Machine-learning estimates, not calculations

ML-r²SCAN+rVV10 gives NiSb(10-11) on top of Ta(110) a work of separation (WoS) of 3.53 J/m².

ML-r²SCAN+rVV10 predicts that Ti3AlC2(0001) on top of Al(110) has a work of separation (WoS) of 3.42 J/m².

ML-r²SCAN+rVV10 predicts that Nb(110)/orthorhombic perovskite-structured SrSnO3(001) (remark: this method failed a lab check: a work of adhesion's change between two substrates) has an interfacial cleavage energy of 3.94 J/m².

ML-r²SCAN+rVV10 predicts that Nb3Te(100) on top of InP(100) (remark: this method failed a lab check: work of separation) has a work of separation (WoS) of 2.97 J/m².

ML-r²SCAN+rVV10 gives BaTe3(001) on top of Bi2GeO5(100) a work of separation (WoS) of 0.6 J/m².

ML-r²SCAN+rVV10 predicts that ZrN(100) on top of AgInO2(01-12) (remark: this method failed a lab check: work of separation) has a work of separation (WoS) of 2.69 J/m².

ML-r²SCAN+rVV10 predicts that Pd3S(111) on top of ScGe(010) has a work of separation (WoS) of 3.16 J/m².

ML-r²SCAN+rVV10 predicts that InP(110) on top of PbS(100) has a work of separation (WoS) of 0.4 J/m².

ML-r²SCAN+rVV10 gives MgAu(110) on top of TmAu(110) a work of separation (WoS) of 2 J/m².

ML-r²SCAN+rVV10 predicts that RuO2(101) on top of GdAlO3(110) (remark: this method failed a lab check: work of separation) has a work of separation (WoS) of 2.1 J/m².

ML-r²SCAN+rVV10 gives Cu2MgSiSe4(110) on top of ScAlCO(01-12) a work of separation (WoS) of 0.94 J/m².

ML-r²SCAN+rVV10 predicts that PbSb2O6(10-11) on top of Rh2O3(001) has a work of separation (WoS) of 1.63 J/m².

ML-r²SCAN+rVV10 predicts that AgMg(110)/N-terminated ε-Fe2N-structured Ta2N(0001) (remark: this method has passed no lab check, and failed one on pairs that react) has an interfacial cleavage energy of 1.93 J/m².

ML-r²SCAN+rVV10 gives P42/mnm ZnF2(100) on P-3m1 Tm2O2S(0001) a work of separation (WoS) of 1.19 J/m².

ML-r²SCAN+rVV10 gives TbHg(111) on top of MoO3(100) (remark: this method failed a lab check: work of separation) a work of separation (WoS) of 3.67 J/m².

ML-r²SCAN+rVV10 gives R-3m MoB2(10-14) on C2/c LuNbO4(110) (remark: this method failed a lab check: work of separation) a work of separation (WoS) of 1.02 J/m².

ML-r²SCAN+rVV10 gives HgIn(01-12) on top of ErMg(110) a work of separation (WoS) of 2.15 J/m².

ML-r²SCAN+rVV10 predicts that Al(100) on top of Pd3Sn(111) has a work of separation (WoS) of 3.06 J/m².

ML-r²SCAN+rVV10 predicts that Co2MnGa(110) on top of BaMoO3(110) has a work of separation (WoS) of 2.06 J/m².

ML-r²SCAN+rVV10 gives ZrSiSe(001) on top of Bi2Ir2O7(110) a work of separation (WoS) of 1.23 J/m².

ML-r²SCAN+rVV10 gives Sr(10-11) on top of hexagonal La(0001) a work of separation (WoS) of 1.13 J/m².

ML-r²SCAN+rVV10 predicts that Ti2O(0001) on top of Si(111) (remark: this method failed a lab check: work of separation) has a work of separation (WoS) of 3.78 J/m².

ML-r²SCAN+rVV10 predicts that NbIr(101) on top of K2PdCl6(100) (remark: this method failed a lab check: work of separation) has a work of separation (WoS) of 1.33 J/m².

ML-r²SCAN+rVV10 gives Ca3BiN(110) on top of Si2N2O(110) a work of separation (WoS) of 1.8 J/m².

ML-r²SCAN+rVV10 gives Pt(100) on top of KYS2(10-14) (remark: this method failed a lab check: work of separation) a work of separation (WoS) of 1.7 J/m².

ML-r²SCAN+rVV10 predicts that InGaP2(112) [zincblende (110)] on top of YSF(10-10) has a work of separation (WoS) of 0.71 J/m².

ML-r²SCAN+rVV10 predicts that Sn(100) on top of CuInSe2(101) (remark: this method failed a lab check: work of separation) has a work of separation (WoS) of 0.59 J/m².

ML-r²SCAN+rVV10 gives Nb3Si2(110) on top of V3Sb(110) a work of separation (WoS) of 5.66 J/m².

ML-r²SCAN+rVV10 gives Ti2GaC(0001) on top of Mg3Sb2(10-11) (remark: this method failed a lab check: work of separation) a work of separation (WoS) of 2.51 J/m².

ML-r²SCAN+rVV10 gives TiAl(101) on TiAl-ended Ti3AlC(111) (antiperovskite structure) (remark: this method has passed no lab check, and failed one on pairs that react) an interfacial cleavage energy of 3.98 J/m².

ML-r²SCAN+rVV10 gives NiGe(011) on top of CuAu(101) a work of separation (WoS) of 2.2 J/m².

ML-r²SCAN+rVV10 predicts that P63/mmc NiSb(0001) on Pnma HfSi(001) has a work of separation (WoS) of 4.17 J/m².